1. LiZrPd in I4mm: ML-r²SCAN net spin moment 0.001 μB per atom